Estimates, from a fitted model

Columns: ML-estimated total thermal conductivity [W m⁻¹ K⁻¹]; ML-estimated enthalpy of formation [eV per atom]; ML-estimated mean atomic volume [Å³]
Ga2Rh 21.9 -0.57 15.1
SnAg4Al2BaO8 1.20 -1.9 14.3
TiN0.0576C0.9024 38.3 -1.0 10.5
AsCl3F2 1.31 -1.2 24
Sc0.29Al0.71N 10.8 -1.7 11.1
MoAs2O6 2.62 -1.6 13.8
TiCa2O4 3.25 -3.4 12.3
IIn2Pr3Se7 0.59 -1.5 27
Cu5Mn3GeS9 2.04 -0.60 18.7
Nb3.76P0.24N4.6O0.48 11.6 -1.2 11.0
Ni3HfS5 2.47 -0.9 16.1
Ag0.2Na0.8VH2O2F4 1.28 -2.2 11.7
Ba0.16Eu1.84SO2 2.92 -3.0 17.4
Cd2Sn 37.8 -0.01 26
Bi2NiHf6 11.3 -0.42 21
PbGaYO4 2.12 -2.5 14.6
Sc5Yb3SiO14 3.28 -3.8 11.9
BaCuSe2 0.91 -1.2 26
Ag2TiBaSe4 0.500 -1.1 26
CuH6Br4O5 1.70 -0.60 14.6
OSe2NF5 (P-1) 0.87 -1.2 15.3
LiCaP 5.1 -1.2 19.5
Li8ZrS6 (R-3) 2.50 -1.6 16.5
Ir6Lu2Yb2Er2O21 3.37 -2.3 11.7
Sm2S4O11 1.72 -2.2 14.6
AlKS2 2.34 -1.6 25
BiCuTeCl2 (Cmcm) 0.69 -0.63 25
Ge0.7Sn0.3Sb2Te4 0.65 -0.18 31
HoSbPd 2.68 -1.2 23
Te0.98O0.02 1.59 -0.04 34
Sc0.23Yb1.77Si2O7 4.13 -3.5 12.4
Yb0.02ZnSiS0.0132N2O0.0168 14.4 -1.0 10.6